Estimated by a model fitted to DFT

A Mn_In substitution next to S on the O site in bixbyite In2O3 (Ia-3) was studied in ML-HSE06, where its complex binding energy for total charge +2 equals 0.79 eV.
F on O's site next to interstitial Na in monoclinic ZrO2 was studied in ML-predicted HSE06, where its fixed-charge binding energy for F_O(0) + Na_i(0) → F_O–Na_i(0) equals 0.42 eV.
Within ML-estimated HSE06, the Cr_i-Si_i pair in silicon is found to have a binding energy (positive if they attract) (Cr_i(+1) + Si_i(0) → Cr_i–Si_i(+1)) of 1.56 eV.
One Sc atom in place of a host Ga atom and a single N atom replacing O on neighbouring sites in beta-Ga2O3 (C2/m) was studied in surrogate HSE06 (remark: shallow levels aren't counted), where its energy of the +2/+1 transition above the valence band top equals 1 eV.
Within ML-predicted HSE06, the P-on-Hf substitution and interstitial O side by side in monoclinic HfO2 (remark: shallow levels aren't counted) is found to have an energy of the +2/+1 transition above the valence band top of 0.9 eV.
Within surrogate HSE06, the Zr_Mo-Li_i complex in molybdenite (MoS2) (P63/mmc) is found to have a binding energy at E_F = the conduction band's bottom of 0.82 eV.
Within ML-estimated HSE06, chlorine replacing an oxygen atom next to substitutional sodium on the aluminum sublattice in sapphire (Al2O3) (remark: shallow levels aren't counted) is found to have a transition level above valence band (0/-1) of 1.35 eV.
A nearest-neighbor pair of a W atom occupying a Ga site and C replacing a Ga atom in hexagonal GaN was studied in estimated HSE06, where its binding energy associated with C_Ga(+1) + W_Ga(+2) → C_Ga–W_Ga(+3) equals 0.08 eV.